Properties predicted by machine learning for materials that may not exist.

Cu2BaO4 [I41/a] by ML-DFT (r2SCAN) => mass-specific isochoric heat capacity at 298 K 0.416 kJ/(kg K)
orthorhombic F6 Li2 Zn1 [#58] by ML-r2SCAN shifted to the HSE06 gap => ideal PCE at 0.5 μm absorber thickness (direct transitions only) 10.2 %
GeZn [Cmcm] by ML-DFT (r2SCAN) => ħω of the lowest plasmon 14.9 eV
Mg5Ir4Cu [P4/mmm] by ML-DFT (r2SCAN) => imaginary part of the dielectric constant due to interband transitions at 3 eV 8.0
monoclinic As1 Cu1 P1 [#14], at T = 300 K by ML-DFT (r2SCAN) => percentage of the inverse lifetime of heat-carrying phonons due to four-phonon collisions 13.3
C2H5BrN6PbS [P21/c] by ML-r2SCAN shifted to the HSE06 gap + spin-orbit coupling => photon energy hν at the 10 per micron onset of direct absorption 3.86 eV
trigonal Eu1 F11 K1 Ra1 [#162] by ML-DFT (r2SCAN) => predicted smallest direct gap 0.46 eV
monoclinic Cr3 Mn8 Sc1 [#8] by ML-DFT (r2SCAN) => lowest Drude plasma frequency 0.99 eV
orthorhombic Bi1 Rb1 [#19] by ML-r2SCAN+rVV10 and r2SCAN => Fröhlich α (electrons) 0.76
tetragonal Be2 Ca2 Cd1 Te5 [#115] by ML-r2SCAN+rVV10 => cohesive energy (E_coh) 3.54 eV/atom
hexagonal Co1 Hf1 Sn1 [#189] by ML-DFT (r2SCAN) => smallest principal value of unscreened ħω_p 0.80 eV
rhombohedral F2 I1 La1 [#166] by ML-r2SCAN+rVV10 => DOS effective mass m*_DOS (holes) 4.6 m₀